According to ML-r²SCAN, tetragonal Ca2LaNb2In2O7 (P4/mmm) has a stiffness matrix element C66 of 74 GPa.
According to ML-r²SCAN, rhombohedral Ca8PdAu4 (R-3m) has an interband ε2 at 0.75 eV of 48.